1. Ir (111)–scheelite-type HfGeO4 (001) interface: ML-r²SCAN+rVV10 with HSE06 band edges n-SBH 2.40 eV
2. Ag(001) on La2SiO5(−101) (X1 oxyorthosilicate structure): ML-r²SCAN+rVV10 with HSE06 band edges n-SBH 2.81 eV
3. CuPd(110) on CaMoO4(001) (scheelite structure): ML-r²SCAN+rVV10 with HSE06 band edges n-SBH 0.84 eV
4. TiAl (101)–Ga2O3 (01−12) (corundum type) interface: ML-r²SCAN+rVV10 with HSE06 band edges n-SBH 0.51 eV
5. Mo (110)–ZrO2-terminated cubic perovskite-type BaZrO3 (001) interface: ML-r²SCAN+rVV10 with HSE06 band edges n-SBH 1.10 eV
6. Al3Sc (111)–wurtzite-type ZnO (11−20) interface: ML-r²SCAN+rVV10 with HSE06 band edges n-SBH -0.28 eV
7. Pb(001) on BeO(11−20) (wurtzite structure): ML-r²SCAN+rVV10 with HSE06 band edges n-SBH 4.71 eV
8. W(110) on Zr-ended CaZrO3(010) (orthorhombic perovskite structure): ML-r²SCAN+rVV10 with HSE06 band edges n-SBH 1.89 eV
9. Rh (111)–ZrO2 (100) (polar orthorhombic hafnia type) interface: ML-r²SCAN+rVV10 with HSE06 band edges n-SBH 1.97 eV
10. CuPd (110)–rock salt-type BaO (110) interface: ML-r²SCAN+rVV10 with HSE06 band edges n-SBH 1.25 eV
11. Ni (111)–ilmenite-type ZnTiO3 (10−14) interface: ML-r²SCAN+rVV10 with HSE06 band edges n-SBH 1.51 eV
12. Rh (111)–Ga2O3 (0001) (corundum type) interface: ML-r²SCAN+rVV10 with HSE06 band edges n-SBH 2.14 eV
13. RuAl (110)–wurtzite-type BeO (10−10) interface: ML-r²SCAN+rVV10 with HSE06 band edges n-SBH 5.29 eV
14. Rh (111)–fluorite-type SrF2 (110) interface: ML-r²SCAN+rVV10 with HSE06 band edges n-SBH 4.37 eV
15. CuZn (110)–wolframite-type MgWO4 (−111) interface: ML-r²SCAN+rVV10 with HSE06 band edges n-SBH 0.72 eV
16. Be(0001) on LaOBr(001) (matlockite structure): ML-r²SCAN+rVV10 with HSE06 band edges n-SBH 2.66 eV